Surrogate-model predictions

formula, theory, remark, result
Mo(110) on ZrH2(101), estimated r2SCAN+rVV10, -, separation work 3.4 J/m2
Fd-3m Si(100) on I-42m Cu2HgGeS4(001), estimated r2SCAN+rVV10, -, separation work 1.2 J/m2
ErMg(100) on Ta2B(101), estimated r2SCAN+rVV10, -, separation work 3.4 J/m2
BaO(100) on KTaO3(110), estimated r2SCAN+rVV10, -, separation work 0.6 J/m2
GaP(110) on TiO2(101) (P42/mnm), estimated r2SCAN+rVV10, -, separation work 0.5 J/m2
Cu2CdSiTe4(110) on CaB2O4(001), estimated r2SCAN+rVV10, -, separation work 0.4 J/m2
P6/mmm ScB2(0001) on R-3m TlBiTe2(0001), estimated r2SCAN+rVV10, this method failed a lab check: work of separation, separation work 1.8 J/m2
Sb2TeSe2(0001) on ZnSe(111)B, estimated r2SCAN+rVV10, -, separation work 0.4 J/m2
interface between La(001) and C-terminated W2C(110) (ζ-Fe2N type), estimated r2SCAN+rVV10, "this method has passed no lab check, and failed one on pairs that react", ideal work of separation (W_sep) 3.2 J/m2
Pt2Si3(0001) on BaO2H2(001), estimated r2SCAN+rVV10, this method failed a lab check: work of separation, separation work 1.2 J/m2
Fm-3m CoSi2(110) on I4/mcm CoSn2(100), estimated r2SCAN+rVV10, -, separation work 1.7 J/m2
Fm-3m Au(100) on R-3m RbHoSe2(10-14), estimated r2SCAN+rVV10, this method failed a lab check: work of separation, separation work 0.9 J/m2